Values estimated by a neural network for known or invented materials.

formula  symmetry  case  theory  remark  result
aluminum (110) [Fm-3m] on a gadolinium tantalate (11-1) [P2/c] substrate  -  -  ML-r2SCAN+rVV10 with HSE06 band edges  this method failed a lab check; 4f levels left out  electron barrier 0.86 eV
film of titanium (0001) on ditungsten carbide (111)  -  -  ML-r2SCAN+rVV10  this method failed a lab check  work of separation 4.93 J/m²
SiGe (93.75% Ge)/gallium arsenide heterojunction on GaAs(001)  -  -  ML-HSE06 + SOC  this method failed a lab check  electron barrier from the first layer into the second -0.01 eV
Sc3Zr4Y8Ge3  P1  -  ML-r2SCAN  -  plasma frequency 1.26 eV
Pt8Se  I4/mmm  (112) surface plane  ML-r2SCAN+rVV10  -  work function 5.34 eV
Ca0.5Pb0.5ZrO3/lead metastannate heterojunction on KTaO3(001)  -  -  an ML model of a dielectric-dependent hybrid + SOC  this method failed a lab check  hole barrier from the first layer into the second 0.58 eV
Mn3SnGe2Ru3Se12  Imma  -  ML-r2SCAN  without LO-TO splitting  highest zone-center phonon frequency 263 cm-1
Co8TiSc3  R3m  -  ML-r2SCAN  -  formation energy -0.24 eV/atom
Bi3Sn  R-3m  (11-20) surface plane  ML-r2SCAN+rVV10  -  work function 4.14 eV
ZrCeCsTe5  Pmma  -  ML-HSE06  -  estimated band gap 0.00 eV
scheelite-type CrSrO4  -  -  ML-HSE06  -  electronic permittivity 3.48
Ca2Cu4AgGe3  P-4m2  (114) surface  ML-PBEsol  -  surface energy 1.05 J/m2
Mg2Os2O7  I-42d  -  ML-r2SCAN, without spin-orbit coupling, over all directions  -  mean electron effective mass 1.16 m_e
interface between Ti2AlC and CdZnTe2 (110)  -  -  ML-r2SCAN with HSE06 band edges  this method failed a lab check  electron barrier 0.38 eV
non-crystalline B2O3–Nb2O5–Ta2O5 (47 mol% B2O3, 28 mol% Nb2O5, 25 mol% Ta2O5)  -  -  ML-r2SCAN with HSE06's shift  a learned potential made the glass; this method failed a lab check  estimated Tauc gap 4.50 eV
SiO2/HfO2 (amorphous, oxide dipole layer with Y/Gd = 75/25)  -  -  ML-r2SCAN  a learned potential made the glass; this method failed a lab check; the HfO2 is largely crystalline  threshold shift -0.410 V